ML estimates for known or invented materials:

Calculations on SrY4Sn5 (space group P4/mmm, #123) with ML-DFT-r2SCAN yield a universal anisotropy index of 2.37. Calculations on Sc3Ru2PdGa3 (space group P-62m) with ML-DFT-r2SCAN yield a universal anisotropy index of 1.96. Calculations on CuAsAl (space group P1, #1) with ML-DFT-r2SCAN yield a universal anisotropy index of 0.96. With ML-r2SCAN+U, we obtain for Ba2Sm2Mn4O11 (space group Cmmm) a universal anisotropy index of 0.117. With ML-DFT-r2SCAN, we obtain for ScCuGe (space group Pnma, #62) a universal anisotropy index of 0.193. With ML-DFT-r2SCAN, we obtain for Mg4RhIn (space group C2/m, #12) a universal anisotropy index of 2.82. With ML-r2SCAN+rVV10, we obtain for Y8Sc5In5As2S6 (space group P2/m, #10) a universal anisotropy index of 0.63. With ML-r2SCAN+rVV10, we obtain for Ti6Ni3S2 (space group R3m, #160) a universal anisotropy index of 0.147. With ML-DFT-r2SCAN, we obtain for AlPdRhSb (space group F-43m, #216) a universal anisotropy index of 9.1. With ML-DFT-r2SCAN, we obtain for Cr3IrSi (space group P213) a universal anisotropy index of 0.057. Calculations on Rh4Al3Mg (space group R3, #146) with ML-DFT-r2SCAN yield a universal anisotropy index of 0.0234. With ML-DFT-r2SCAN, we obtain for Ti2GaZrFe2Al2 (space group P-4m2, #115) a universal anisotropy index of 1.34. With ML-DFT-r2SCAN, we obtain for InCu2Zn2 (space group I4/mmm, #139) a universal anisotropy index of 1.09. Calculations on BaSr2La4CeIn10 (space group Pmmn, #59) with ML-DFT-r2SCAN yield a universal anisotropy index of 0.63. Calculations on AlGe4 (space group Immm, #71) with ML-DFT-r2SCAN yield a universal anisotropy index of 0.86. Calculations on Tl4SnSe4 (space group P21/c, #14) with ML-r2SCAN+rVV10 yield a universal anisotropy index of 0.95. Calculations on Sr2In2S5 (space group P-3m1, #164) with ML-r2SCAN+rVV10 yield a universal anisotropy index of 1.50. Calculations on Pd4Ag3Ga (space group I4/mmm) with ML-DFT-r2SCAN yield a universal anisotropy index of 2.65. Calculations on ThAu2P2 (space group P-3m1, #164) with ML-r2SCAN+rVV10 yield a universal anisotropy index of 1.67. Calculations on ZrPd4Ge6 (space group I-42m) with ML-DFT-r2SCAN yield a universal anisotropy index of 1.66. With ML-r2SCAN+rVV10, we obtain for C15H16INO (space group P-1, #2) a universal anisotropy index of 3.8. Calculations on Zn(NH3)2S4 (space group P21/m, #11) with ML-r2SCAN+rVV10 yield a universal anisotropy index of 1.44. With ML-DFT-r2SCAN, we obtain for HfNi9Ge2 (space group P4/mmm) a universal anisotropy index of 0.50. Calculations on Sr3Ag4B4 (space group Immm, #71) with ML-DFT-r2SCAN yield a universal anisotropy index of 0.91. With ML-DFT-r2SCAN, we obtain for Ba2Ag5BiSe6 (space group C2/m) a universal anisotropy index of 0.65. Calculations on Ca5PdBi3 (space group P63/mcm, #193) with ML-DFT-r2SCAN yield a universal anisotropy index of 0.251. With ML-DFT-r2SCAN, we obtain for V6Si4NiIr4Rh5 (space group P21/m, #11) a universal anisotropy index of 0.276. With ML-r2SCAN+rVV10, we obtain for Y5Co2Bi (space group I4/mcm, #140) a universal anisotropy index of 0.99. Calculations on Zr4GaAlC2 (space group P-6m2) with ML-DFT-r2SCAN yield a universal anisotropy index of 0.034. With ML-r2SCAN+rVV10, we obtain for La12Sb4S23 (space group Cm, #8) a universal anisotropy index of 0.54. Calculations on V8PTe4S3 (space group R-3m) with ML-DFT-r2SCAN yield a universal anisotropy index of 0.41. With ML-r2SCAN+rVV10, we obtain for Al4Sn8Te3Se6 (space group P-1) a universal anisotropy index of 2.72.